Estimated by a model fitted to DFT

Q: What does ML-predicted HSE06 give for a complex of a P_O substitution and a N atom at an interstitial site in monoclinic HfO2 (remark: shallow levels aren't counted)?
A: The transition level above valence band (-2/-4) is 4.06 eV.

Q: What does ML-HSE06 give for the N vacancy directly beside a vacancy on the Si sublattice in beta-Si3N4 (remark: shallow levels aren't counted)?
A: The thermodynamic charge transition level (0/-1) from the valence band is 1.26 eV.

Task: estimate the ML-estimated HSE06 result for a complex of interstitial Be and interstitial H in alpha-Al2O3 (remark: shallow levels aren't counted).
Answer: transition level above valence band (+1/-1) 6.99 eV

Q: What does estimated HSE06 give for Li on W's site next to Re on W's site in bulk 2H-WSe2 (remark: shallow levels aren't counted)?
A: The -1/-2 charge-state transition energy above the VBM is 0.73 eV.

Task: estimate the ML-predicted HSE06 result for a vanadium interstitial neighboring a Be interstitial in wurtzite zinc monoxide (remark: shallow levels aren't counted).
Answer: (2+/1+) charge transition level above the VBM 2.2 eV

Q: What does estimated HSE06 give for the nearest-neighbour configuration of As occupying one N site and an empty N lattice site in wurtzite AlN (remark: shallow levels aren't counted)?
A: The ε(+3/+2) referenced to the valence band edge is 0.92 eV.

Q: What does surrogate HSE06 give for Cl on O's site next to In on Zr's site in monoclinic ZrO2 (remark: shallow levels aren't counted)?
A: The ε(-1/-2) above the valence band maximum is 4.99 eV.

Q: What does ML-estimated HSE06 give for boron in place of one silicon atom next to potassium replacing a carbon atom in 4H-SiC (remark: shallow levels aren't counted)?
A: The -1/-2 charge-state transition energy above the VBM is 2.25 eV.

Task: estimate the estimated hybrid DFT (HSE06) result for C substituting for N paired with vanadium at an interstitial site in disilicon dinitride oxide in Cmc2<sub>1</sub>, #36 (remark: shallow levels aren't counted).
Answer: (-2/-1) CTL above the VBM 6.15 eV

Q: What does estimated HSE06 give for substitutional germanium on the lanthanum sublattice paired with interstitial lithium in hexagonal La2O3 in P-3m1 (remark: shallow levels aren't counted)?
A: The +2/0 ionization level above the VBM is 3.31 eV.

Task: estimate the surrogate HSE06 result for F on O's site next to interstitial Zr in HfZrO4 in Pc (an ordered alloy) (remark: shallow levels aren't counted).
Answer: (+3/+1) level measured from the valence band maximum 4.18 eV